Surrogate-model predictions

ML-HSE06 predicts that a La–Cr defect pair ($\mathrm{La_{Hf}}$–$\mathrm{Cr_{i}}$) in baddeleyite-type hafnium oxide has a binding energy for $\mathrm{La_{Hf}}$′ + $\mathrm{Cr_{i}}^{•••}$ → ($\mathrm{La_{Hf}}$-$\mathrm{Cr_{i}}$)$^{••}$ (> 0 is attractive) of 1 eV.

estimated HSE06 predicts that a Mg–Ta defect pair ($\mathrm{Mg_{Mo}}$–$\mathrm{Ta_{Mo}}$) in 2H-molybdenum disulfide [P6$_3$/mmc, hexagonal] (remark: shallow levels aren't counted) has a (2−/3−) defect level above the top of the valence band of 1.18 eV.

ML-predicted r2SCAN gives interstitial Be ($\mathrm{Be_{i}}$) diffusion in rocksalt magnesium oxide (charge state 0) a migration barrier of 1.84 eV.

ML-predicted HSE06 gives an Ag–Sn defect pair ($\mathrm{Ag_{Ga}}$–$\mathrm{Sn_{Ga}}$) in zincblende gallium arsenide [F$\bar{4}$3m, cubic] (remark: shallow levels aren't counted) a (1+/0) defect level above the top of the valence band of 0 eV.

estimated HSE06 predicts that a F–Ta defect pair ($\mathrm{F_{N}}$–$\mathrm{Ta_{Ga}}$) in wurtzite gallium nitride has a binding energy for $\mathrm{F_{N}}^{×}$ + $\mathrm{Ta_{Ga}}^{••}$ → ($\mathrm{F_{N}}$-$\mathrm{Ta_{Ga}}$)$^{••}$ (> 0 is attractive) of 0.71 eV.

ML-predicted HSE06 gives a K–Si defect pair ($\mathrm{K_{In}}$–$\mathrm{Si_{As}}$) in CuAu-I ordered InGaAs$_2$ (an ordered alloy) (remark: shallow levels aren't counted) a (1+/0) defect level above the top of the valence band of 0.1 eV.

estimated HSE06 gives a P–Zn defect pair ($\mathrm{P_{O}}$–$\mathrm{Zn_{Zr}}$) in HfZrO$_4$ (HZO) [Pc, monoclinic] (an ordered alloy) (remark: shallow levels aren't counted) a (3+/1+) defect level above the top of the valence band of 2.64 eV.

ML-predicted HSE06 predicts that a Nb–Nb defect pair ($\mathrm{Nb_{Zr}}$–$\mathrm{Nb_{Zr}}$) in monoclinic zirconia [P2$_1$/c, monoclinic] has a binding energy for neutral defects (> 0 is attractive) of 0.12 eV.